These calculated values have been blurred a little, so none is exact

compound & space group & system & functional & remark & result \\
\hline
4H-silicon carbide & - & nearest-neighbor Al_{Si}–Be_{Si} pair & approximate HSE06 & Al_Si–Be_Si(+1) may not be converged; at or just beyond a band edge in HSE06 & donor level (+/0) below Ec 3.6 eV \\
HfZrO4 & Pc & La on Zr's site, an ordered alloy & approximate HSE06 & the host may rearrange around La_Zr(+1); the host may rearrange around La_Zr(+2) & double donor level (2+/+) below Ec 4.95 eV \\